Rough figures, taken from calculations and perturbed at random.

[approximate r2SCAN] The E(impurity in Si₀.₇₅Ge₀.₂₅) − E(impurity in Si) for Si₀.₇₅Ge₀.₂₅ on (001) Si with C substitution for either Ge or Si at the interface (incorporated dose: 1.69x10^14 at/cm2) (remark: the alloy is an ordered stand-in) is about 0.15 eV.
The approximate HSE06 number for the E(impurity in Si₀.₅Ge₀.₅) − E(impurity in Si) of Si₀.₅Ge₀.₅ on (110) Si with Sb substitution for either Ge or Si at the interface (incorporated dose: 1.19x10^14 at/cm2) (remark: the alloy is an ordered stand-in) is about -0.09 eV.
Based on approximate HSE06, the energy change on moving the impurity from the interior of In₀.₅Ga₀.₅P to the interior of In₀.₅Al₀.₅P for substitutional Be on the Al, Ga or In site at the In₀.₅Al₀.₅P/In₀.₅Ga₀.₅P(001) heterointerface (incorporated dose: 1.55x10^14 at/cm2) is estimated at about 0.15 eV.
The short answer is that the approximate HSE06 E(impurity in GaAs) − E(impurity in Ge) for H as an interstitial at the interface of GaAs on Ge(001) (1.55×10¹⁴ per cm²) (remark: another sort of site lies lower) is 0.34 eV.
With approximate r2SCAN, the energy change on moving the impurity from the interior of GaAs to the interior of Al₀.₂₅Ga₀.₇₅As for C in place of As at the interface of Al0.25Ga0.75As on GaAs(001) (1.56×10¹⁴ per cm²) is about -0.09 eV.
Using approximate r2SCAN, we find that the energy change on moving the impurity from the interior of InP to the interior of In₀.₅Ga₀.₅As for Sb in place of As or P at the interface of In0.5Ga0.5As on InP(001) (1.43×10¹⁴ per cm²) is about -0.1 eV.
